amorphous arsenic-sulfur (18 at.% As and 82 at.% S)
functional: ML-r2SCAN+D3
remark: a learned potential made the glass
energy of formation: 0.0 eV per atom

CuPdO3 (P-1), Cu and Pd on each other's sites, charge: 0
functional: ML-r2SCAN
close anti-site pair energy: 1.1 eV

HfIrCu (I4mm), (110) surface
functional: ML-r2SCAN
specific surface energy: 1.8 J/m2

BiSnLi7O4 (R3, No. 146), (10-14) face
functional: ML-r2SCAN+rVV10
specific surface energy: 0.6 J/m2

amorphous Al24Y9.3Ta7.3O41.6N17.8
functional: an ML model of a learned potential
mass density: 4.8 g/cm³

Cu2MgSnS4 (I-42m), Al on Sn's site
functional: ML-r2SCAN with HSE06 band edges
remark: further charges may be stable
ε(0/−1) − Ev: 0.1 eV

Rh3In2Sn (P-42m)
functional: ML-r2SCAN
mean linear CTE at room temperature: 11 ppm/°C

C10H22N4S2 (P2_1/c, No. 14)
functional: ML-r2SCAN+rVV10
bulk modulus: 13 GPa

CoGeSbS (Cc, No. 9), (010) face
functional: ML-r2SCAN
valence band maximum below the vacuum level: 4.9 eV

TaMoO4 (P-1)
functional: ML-r2SCAN
r2SCAN-BTE orientationally averaged lattice thermal conductivity at room temperature in the isotopically pure limit: 13 W m⁻¹ K⁻¹

In2MgCs4As4 (Pccm, No. 49)
functional: ML-r2SCAN
effective mass of electrons: 0.23 m_0

Al2Ru (Fddd, No. 70), H in an interstitial position (H_i)
functional: ML-HSE06
remark: further charges may be stable
ε(+1/0) − Ev: 0.5 eV

Ga3Sc2Ca (P4/mmm, No. 123)
functional: ML-r2SCAN
ΔEf: -0.6 eV per atom

Zn4GaSbSe8 (P3)
functional: ML-r2SCAN
shear modulus μ: 21 GPa

Fe (Im-3m), dilute Y solute
functional: ML-r2SCAN
solution enthalpy referenced to the pure solute element: 2.4 eV

Nb4SbS8 (Pmma, No. 51), (201) face
functional: ML-r2SCAN+rVV10
specific surface energy: 0.7 J/m2

Ir2Yb5IBr (I4/mcm, No. 140)
functional: ML-PBEsol
estimated bandgap: 0.0 eV

Fe15AlSc5Y3 (Pm, No. 6)
functional: ML-r2SCAN
estimated bandgap: 0.0 eV

Y4GaIn3 (P1)
functional: ML-r2SCAN
ωp: 2.4 eV

β-W, single zinc impurity atom
functional: ML-r2SCAN
solution enthalpy referenced to the pure solute element: 1.0 eV

Bi2Ta2La3Ba2N12 (Amm2, No. 38)
functional: ML-r2SCAN
ΔEf: -1.0 eV per atom

In0.25Al0.75P/In0.125Ga0.875As on GaAs(110)
functional: ML-HSE06 + SOC
remark: this method failed a lab check
Ev(first layer) - Ev(second layer): -0.9 eV

Co2Si/β-Ga2O3 (-201) metal-semiconductor junction
functional: ML-r2SCAN
interfacial energy σ: 1.5 J/m2

RhNiTiGe (I-4m2, No. 119)
functional: ML-r2SCAN
shear modulus μ: 60 GPa

VCa5O6 (C2/m, No. 12), (11-1) face, from the bulk band edges
functional: ML-r2SCAN+U
valence band maximum below the vacuum level: 2.6 eV

Y3CaO2N2 (R-3m, No. 166), neutral O-site vacancy (VO), under oxygen-rich conditions
functional: ML-r2SCAN
formation energy: 6.9 eV

VAsAl (P3m1, No. 156)
functional: ML-r2SCAN
ωp: 2.3 eV

RhZr6Si2 (P-62m, No. 189)
functional: ML-r2SCAN
ΔEf: -0.7 eV per atom

SrAu2Al5 (Immm), (103) surface
functional: ML-r2SCAN
energy of fluorine adsorption with the regularized-restored SCAN (r²SCAN) functional: -2.1 eV

amorphous Si67B33 oxynitride with 33% N
functional: ML-r2SCAN+rVV10
remark: a learned potential made the glass
formation energy E_f: -2.1 eV per atom

Si0.53125Ge0.375Sn0.09375/AlAs on GaAs(110)
functional: ML-HSE06 + SOC
remark: this method failed a lab check
Ec(second layer) - Ec(first layer): 0.2 eV

amorphous Ga25.2Al7.4Zr6.2O61.2
functional: ML-r2SCAN+rVV10
remark: a learned potential made the glass
Young's modulus (Y): 124 GPa